Rough figures, taken from calculations and perturbed at random.

For the E(Si site, 3rd atomic layer of Si) − E(main interface site) of S in place of Si at the interface of GaP on Si(001) (1.69×10¹⁴ per cm²), approximate r²SCAN yields about 0.38 eV.
Based on approximate HSE06, the E_seg (relative to bulk In0.25Ga0.75As) for Sb in place of As at the interface of In0.25Ga0.75As on GaAs(001) (1.56×10¹⁴ per cm²) is estimated at about 0.0 eV.
Our approximate r²SCAN estimate of the metastable ε(−/0) − E_v for a Zn monovacancy in cubic ZnS is -0.02 eV.
Within approximate HSE06 + SOC, the conduction-band edge of Ge0.9375Sn0.0625 above that of Al0.5Ga0.5As0.875Sb0.125 for Al0.5Ga0.5As0.875Sb0.125/Ge0.9375Sn0.0625 on Ge(110) (remark: this method failed a lab check: barrier for electrons) comes to about -0.47 eV.
For the ThO2(111)–Na(110) interface, we find the approximate r2SCAN+rVV10 with HSE06 band edges electron barrier height to be 1.02 eV.
Result for interstitial In diffusion in zinc blende ZnSe (F-43m, triply positive), approximate HSE06 level, migration barrier for 3D percolation: 1.8 eV.
As for interstitial Hf diffusion in zinc blende GaP (F-43m, net charge +4), the migration barrier for 3D percolation with approximate HSE06 comes out at 2.2 eV.
Evaluating the E_a for diffusion for Co-vacancy-assisted migration of Co-site W in hcp Co (P6_3/mmc) with approximate r²SCAN gives about 2.88 eV.
With exchange and correlation described by approximate HSE06, the pairing energy for neutral pair from neutral constituents (positive = bound) for a Sb-for-Si substitution complexed with interstitial H in zinc blende SiGe (F-43m, ordered alloy) (remark: Sb_Si–H_i(0) can rearrange into a lower defect; Sb_Si–H_i can rearrange into a lower defect) is 1.3 eV.
Turning to Te_Ge at the GaAs/Ge(110) heterointerface (sheet concentration of 1.46×10¹⁴ atoms/cm²), the approximate HSE06 dopant segregation energy (interface minus Ge bulk) amounts to about -0.28 eV.
The approximate LDA (VASP, on a learned potential's structure, grain ang: 13, mesh ang: 16, relaxed ang: 9) E_seg per defect for a Σ13(320) grain boundary in Mo with vacancies at both the loose site and the tight site is -1.99 eV.
Density functional theory with approximate r²SCAN puts the ε(0/2+) − E_v for a Si-for-Al substitution complexed with interstitial H in zinc blende AlAs (F-43m) at 0.7 eV.
The predicted work of interfacial separation for cubic ZnS(110) covered by trigonal SrMg2As2(0001), using approximate r2SCAN+rVV10, is about 0.60 J/m².
We consider a C-for-O substitution complexed with a N-for-O substitution in HfZrO4 (hafnium zirconium oxide) (Pc, ordered alloy) (remark: a level of C_O–N_O may be missing), for which the approximate PBE0 pairing energy for C_O[+] + N_O[−] → (C_O-N_O)[0] (positive = bound) is about 2.0 eV.
Approximate r2SCAN+rVV10 with HSE06 band edges | 1L-PbO/1L-SnS2 (remark: unreliable, as it has next to no gap; this method failed a lab check: barrier for holes) | valence-band edge of SnS2 above that of PbO | about -1.75 eV
Note on ErSi deposited on ZnO(0001) (remark: this method failed its lab check; 4f levels left out): hole barrier height with approximate r2SCAN with HSE06 band edges is about 3.76 eV.
Note that the approximate HSE06 metastable E_c − ε(2+/3+) for a C-for-O substitution complexed with a P-for-Si substitution in α-quartz SiO2 (remark: the host may rearrange around C_O–P_Si(+3); C_O–P_Si(+3) may not be converged) is about 6.34 eV.
